Values estimated by a neural network (not calculations):

1. Li₂Te₃Th in #191, neutral vacancy on the tellurium sublattice, Te-rich: ML-DFT (r2SCAN) defect formation energy 3.37 eV
2. Co₄PrTh in #47, neutral vacancy on the cobalt sublattice, Co-rich: ML-DFT-LDA defect formation energy 0.81 eV
3. Lu₄NNa₅O₁₃Si₃ in #155, neutral vacancy on the lutetium sublattice, Lu-rich: ML-DFT (r2SCAN) defect formation energy 11.15 eV
4. Ir₈Zr in #139, neutral vacancy on the iridium sublattice, Ir-rich: ML-DFT (r2SCAN) defect formation energy 1.61 eV